Surrogate-model predictions for materials that may not exist.

ML-r2SCAN with HSE06's shift predicts that a-Al17.2Ta10.3Hf6.9O65.5 (remark: a learned potential made the glass; this method failed a lab check) has a n (λ = 633 nm) of 1.926. ML-r2SCAN with HSE06's shift predicts that a-Si23.5Zr6.5Al4.1O66 (remark: a learned potential made the glass; this method failed a lab check) has a n (λ = 633 nm) of 1.596. ML-r2SCAN with HSE06's shift gives amorphous Al68Si32 oxynitride with 41% N (remark: a learned potential made the glass; this method failed a lab check) a n (λ = 633 nm) of 1.818. ML-r2SCAN with HSE06's shift gives a-Sc24.3Si6.7Sn6.4O62.6 (remark: a learned potential made the glass; this method failed a lab check) a n (λ = 633 nm) of 1.970. ML-r2SCAN with HSE06's shift gives a-P25.6La4.2O70.2 (remark: a learned potential made the glass; this method failed a lab check) a n (λ = 633 nm) of 1.589. ML-r2SCAN with HSE06's shift gives a-Hf23.4Si4.4Sr3Ta3O66.2 (remark: a learned potential made the glass; this method failed a lab check) a n (λ = 633 nm) of 1.982. ML-r2SCAN with HSE06's shift predicts that lanthanum-carbon metallic glass (66 at.% La and 34 at.% C, density 2.631 g/cm³) (remark: a learned potential made the glass; this method failed a lab check) has a n (λ = 633 nm) of 2.601. ML-r2SCAN with HSE06's shift gives amorphous S57Al23Bi20 oxide (remark: a learned potential made the glass; this method failed a lab check) a n (λ = 633 nm) of 1.729. ML-r2SCAN with HSE06's shift predicts that a-Sc17.4Ti11Al9.5O62.2 (remark: a learned potential made the glass; this method failed a lab check) has a n (λ = 633 nm) of 2.095. ML-r2SCAN with HSE06's shift predicts that a-Si27Ca14.6O38N20.4 (remark: a learned potential made the glass; this method failed a lab check) has a n (λ = 633 nm) of 1.765. ML-r2SCAN with HSE06's shift gives a-Si15.2B9.6Al8.1In4.1O63 (remark: a learned potential made the glass; this method failed a lab check) a n (λ = 633 nm) of 1.559. ML-r2SCAN with HSE06's shift predicts that amorphous Al93Sc7 oxynitride with 11% N (remark: a learned potential made the glass; this method failed a lab check) has a n (λ = 633 nm) of 1.751. ML-r2SCAN with HSE06's shift predicts that amorphous Pt oxynitride with 20% N (remark: a learned potential made the glass; this method failed a lab check) has a n (λ = 633 nm) of 2.315. ML-r2SCAN with HSE06's shift gives a-Te25.8W5.7O68.6 (remark: a learned potential made the glass; this method failed a lab check) a n (λ = 633 nm) of 2.193. ML-r2SCAN with HSE06's shift gives a-Hf26.8Ta4La2.3O66.9 (remark: a learned potential made the glass; this method failed a lab check) a n (λ = 633 nm) of 2.098. ML-r2SCAN with HSE06's shift gives a-Ga33.9Zr5.1O61 (remark: a learned potential made the glass; this method failed a lab check) a n (λ = 633 nm) of 1.927. ML-r2SCAN with HSE06's shift gives a-Ca14.6Si13.8Y5.4Ta4.6O61.7 (remark: a learned potential made the glass; this method failed a lab check) a n (λ = 633 nm) of 1.754. ML-r2SCAN with HSE06's shift gives amorphous Sn54In22Zn12Sc12 oxide (remark: a learned potential made the glass; this method failed a lab check) a n (λ = 633 nm) of 2.074. ML-r2SCAN with HSE06's shift predicts that a-Si34Y3.9Zr1.2O30.5N30.5 (remark: a learned potential made the glass; this method failed a lab check) has a n (λ = 633 nm) of 1.848. ML-r2SCAN with HSE06's shift predicts that a-Ta14Hf12.1Zr5O69 (remark: a learned potential made the glass; this method failed a lab check) has a n (λ = 633 nm) of 2.118. ML-r2SCAN with HSE06's shift predicts that amorphous Ti59Si33Y8 oxide (remark: a learned potential made the glass; this method failed a lab check) has a n (λ = 633 nm) of 2.018. ML-r2SCAN with HSE06's shift predicts that a-B30.1Ta7.1O62.8 (remark: a learned potential made the glass; this method failed a lab check) has a n (λ = 633 nm) of 1.647. ML-r2SCAN with HSE06's shift gives amorphous Zr63Pb37 oxide (remark: a learned potential made the glass; this method failed a lab check) a n (λ = 633 nm) of 2.257. ML-r2SCAN with HSE06's shift predicts that amorphous Si42Mg30Al28 oxide (remark: a learned potential made the glass; this method failed a lab check) has a n (λ = 633 nm) of 1.584. ML-r2SCAN with HSE06's shift predicts that amorphous copper-nitrogen-hydrogen (44 at.% Cu, 30 at.% N and 26 at.% H, density 2.273 g/cm³) (remark: a learned potential made the glass; this method failed a lab check) has a n (λ = 633 nm) of 2.68. ML-r2SCAN with HSE06's shift predicts that a-Hf37.5Y1.2O30.7N30.7 (remark: a learned potential made the glass; this method failed a lab check) has a n (λ = 633 nm) of 2.483. ML-r2SCAN with HSE06's shift gives a-In23.2Ga7.2Mg7.2W2.4O60 (remark: a learned potential made the glass; this method failed a lab check) a n (λ = 633 nm) of 2.028. ML-r2SCAN with HSE06's shift predicts that a-Ga0.64Sn0.24Si0.12O1.68 (remark: a learned potential made the glass; this method failed a lab check) has a n (λ = 633 nm) of 1.887. ML-r2SCAN with HSE06's shift gives a-Ta15.3Ge12.5Zn2.9Al1.3O68.1 (remark: a learned potential made the glass; this method failed a lab check) a n (λ = 633 nm) of 1.909. ML-r2SCAN with HSE06's shift gives a-Ta25.8Lu3.9O70.3 (remark: a learned potential made the glass; this method failed a lab check) a n (λ = 633 nm) of 2.079. ML-r2SCAN with HSE06's shift predicts that a-Sn22.2Zn6.2Ga5.8Si2.2O63.6 (remark: a learned potential made the glass; this method failed a lab check) has a n (λ = 633 nm) of 2.010. ML-r2SCAN with HSE06's shift predicts that amorphous Cu74Mg26 oxynitride with 58% N (remark: a learned potential made the glass; this method failed a lab check) has a n (λ = 633 nm) of 2.243.